Estimated by a model fitted to DFT

4H-SiC, Cl in place of one C atom paired with N replacing a C atom by ML-predicted HSE06 => binding energy (positive if they attract) (Cl_C(-1) + N_C(+1) → Cl_C–N_C(0)) 0.79 eV
monoclinic HfO2 (space group P21/c), B occupying one Hf site immediately neighbouring Al occupying one Hf site by estimated HSE06 => association energy for Al_Hf(-1) + B_Hf(-3) → Al_Hf–B_Hf(-4) -0.07 eV
wurtzite GaN, Ag_Ga substitutional defect and an interstitial C atom side by side by ML-predicted HSE06 => binding energy of the pair in charge state 0 2.5 eV